Estimates from a network trained on simulations for real and hypothetical materials (not simulated directly)

With ML-r2SCANh, we obtain for BeCd₂F₆ (P3̄1m, trigonal) an estimated band gap of 5.68 eV.
Calculations on Rb₂H₂Te (C2/c, monoclinic) with ML-r2SCAN+rVV10 yield an estimated band gap of 3.42 eV.